Machine-learning estimates for possibly hypothetical materials (not first-principles results).

formula & symmetry & system & theory & remark & result \\
\hline
CuInRh$_{4}$S$_{8}$ & F$\bar{4}$3m, cubic & - & ML-HSE06 & - & high-frequency dielectric constant 11.1 \\
Be$_{17}$O$_{29}$Sr$_{12}$ & F$\bar{4}$3m, cubic & - & ML-r2SCAN & - & heat of formation -2.96 eV/atom \\
InO$_{6}$RhY$_{2}$ & P2$_{1}$/c, monoclinic & - & ML-r2SCAN & without LO-TO splitting & highest Γ-point phonon frequency 636 cm^-1 \\
CaGdLuO$_{4}$ & Imma, orthorhombic & V$_{Ca}$ center & ML-HSE06 & further charges may be stable & (0/-1) level relative to the valence band maximum 0.98 eV \\
BaSi2O5 & C2/c & Be on Si's site & ML-r²SCAN with HSE06 band edges & further charges may be stable & (0/-1) level relative to the valence band maximum 2.10 eV \\
PbF$_{2}$ (111) [Fm$\bar{3}$m]/V$_{2}$O$_{5}$ (001) [P2$_{1}$/m] & - & - & ML-r²SCAN+rVV10 with HSE06 band edges & - & ΔE$_{v}$ (PbF$_{2}$ relative to V$_{2}$O$_{5}$) 1.84 eV \\
BiLa$_{6}$O$_{12}$Sc & P2$_{1}$, monoclinic & - & ML-r²SCAN0 & - & estimated energy band gap 5.21 eV \\
NiO$_{2}$Rb & Cmce, orthorhombic & - & ML-r²SCANh & - & high-frequency dielectric constant 3.69 \\
CsSr2Li2NdAs4 & P-1 & Nd and Cs on each other's sites, charge: 0 & ML-r2SCAN & - & energy required to interchange two atoms on nearby lattice sites 1.77 eV \\
BeMoO$_{4}$(010) surface & P2/c, monoclinic & from the bulk band edges & ML-r2SCAN & - & VBM depth below vacuum 7.74 eV \\
Co$_{3}$Cu$_{9}$Ga$_{8}$In$_{4}$ & Ibca, orthorhombic & - & ML-r2SCAN & - & bulk modulus B$_{0}$ 111 GPa \\
AgFe$_{3}$InLaZn$_{2}$ & F$\bar{4}$3m, cubic & - & ML-r2SCAN & - & plasma frequency ω$_{p}$ 3.16 eV \\